Calculated results with some random noise added

| Compound | Symmetry | System | Method | Remark | Result |
|---|---|---|---|---|---|
| diamond cubic Si | - | nitrogen–nitrogen complex (Nᵢ–Nᵢ) | approximate HSE06 | - | pair binding energy (neutral pair from neutral constituents, positive means attraction) 4.24 eV |
| sapphire (Al₂O₃) | - | nitrogen–vacancy complex (NO–VO) | approximate HSE06 | - | pair binding energy ((N_{O}–v_{O}) (q = +4) from N_{O} (q = +2) + v_{O} (q = +2), positive means attraction) -0.02 eV |
| cubic Y₂O₃ | - | hafnium–vacancy complex (HfY–VY) | approximate HSE06 | - | pair binding energy (E_F = E_v + E_g/2, positive means attraction) 0.79 eV |
| wurtzite GaN | - | lithium–sulfur complex (LiGa–SN) | approximate HSE06 | - | pair binding energy ((Li_{Ga}–S_{N}) (q = +1) from Li_{Ga} (q = 0) + S_{N} (q = +1), positive means attraction) 1.08 eV |
| 4H-SiC | P63mc | Ga on Si's site next to Si on C's site | approximate HSE06 | Ga_Si–Si_C can rearrange into a lower defect | pair binding energy ((Ga_{Si}–Si_{C}) (q = -1) from Ga_{Si} (q = -1) + Si_{C} (q = 0), positive means attraction) -0.17 eV |
| zinc-blende GaAs | F-43m | Cu on Ga's site next to a vacancy of As | approximate HSE06 | v_As can rearrange into a lower defect | pair binding energy (p-type limit, E_F = E_v, positive means attraction) 1.82 eV |
| HfSiO₄ | I4₁/amd | lanthanum–vacancy complex (LaHf–VO) | approximate HSE06 | - | pair binding energy (E_F = E_v + E_g/2, positive means attraction) 0.6 eV |
| sinoite (Si₂N₂O) | - | aluminum–fluorine complex (AlSi–FO) | approximate HSE06 | - | pair binding energy (n-type limit, E_F = E_c, positive means attraction) -0.19 eV |
| periclase (MgO) | - | titanium–hydrogen complex (Ti_{Mg}–Hᵢ) | approximate HSE06 | - | pair binding energy ((Ti_{Mg}–Hᵢ) (q = +1) from Ti_{Mg} (q = 0) + Hᵢ (q = +1), positive means attraction) 0.75 eV |
| ZrSiO₄ | I4₁/amd | phosphorus–vacancy complex (PSi–VZr) | approximate HSE06 | P_Si–v_Zr can rearrange into a lower defect; some electrons of P_Si(-3) may be the host's own; v_Zr(-4) may not be converged | pair binding energy (Fermi level at the host's own trapped electron's level, positive means attraction) -0.35 eV |
| cubic CaF₂ | - | oxygen–vacancy complex (OF–VCa) | approximate HSE06 | O_F–v_Ca can rearrange into a lower defect; the host may rearrange around O_F(+2); the host may rearrange around v_Ca(+1); a lower state of v_Ca(+1) may be missing | pair binding energy (Fermi level at the host's own trapped hole's level, positive means attraction) 1.83 eV |
| h-BN | - | nitrogen–vacancy complex (NB–VB) | approximate HSE06 | N_B–v_B(+3) can rearrange into a lower defect; a lower state of N_B–v_B(+3) may be missing; N_B–v_B(+3) may not be converged; N_B(+2) may not be converged; v_B can rearrange into a lower defect | pair binding energy (p-type limit, E_F = E_v, positive means attraction) 3.55 eV |
| monoclinic HfO2 | P21/c | Ca on Hf's site next to Si on Hf's site | approximate HSE06 | the host may rearrange around Ca_Hf–Si_Hf(+1); a lower state of Ca_Hf–Si_Hf(+1) may be missing; the host may rearrange around Ca_Hf(0) | pair binding energy ((Ca_{Hf}–Si_{Hf}) (q = +1) from Ca_{Hf} (q = 0) + Si_{Hf} (q = +1), positive means attraction) 0.83 eV |
| β-Ga₂O₃ | - | beryllium–gallium complex (Be_{Ga}–Gaᵢ) | approximate HSE06 | Be_Ga–Ga_i(+2) has rearranged away from the named sites | pair binding energy ((Be_{Ga}–Gaᵢ) (q = +2) from Be_{Ga} (q = -1) + Gaᵢ (q = +3), positive means attraction) 2.99 eV |
| beta-Si₃N₄ | P6₃/m | aluminum–titanium complex (AlSi–TiSi) | approximate HSE06 | - | pair binding energy ((Al_{Si}–Ti_{Si}) (q = 0) from Al_{Si} (q = 0) + Ti_{Si} (q = 0), positive means attraction) -0.16 eV |
| alpha-quartz SiO2 | P3221 | C on Si's site next to interstitial K | approximate HSE06 | - | pair binding energy ((C_{Si}–Kᵢ) (q = 0) from C_{Si} (q = 0) + Kᵢ (q = 0), positive means attraction) 2.13 eV |
| Cu₂O | Pn3̄m | chlorine–vacancy complex (ClO–VO) | approximate HSE06 | the host may rearrange around Cl_O(-1) | pair binding energy ((Cl_{O}–v_{O}) (q = -1) from Cl_{O} (q = -1) + v_{O} (q = 0), positive means attraction) 0.14 eV |
| wurtzite AlN | - | titanium–zirconium complex (TiAl–ZrAl) | approximate HSE06 | - | pair binding energy ((Ti_{Al}–Zr_{Al}) (q = -2) from Ti_{Al} (q = -1) + Zr_{Al} (q = -1), positive means attraction) 0.52 eV |
| bixbyite In2O3 | Ia-3 | Mo on In's site next to interstitial H | approximate HSE06 | - | pair binding energy (neutral pair from neutral constituents, positive means attraction) -0.24 eV |
| α-Ge | - | indium–fluorine complex (In_{Ge}–Fᵢ) | approximate HSE06 | - | pair binding energy (p-type limit, E_F = E_v, positive means attraction) 0.79 eV |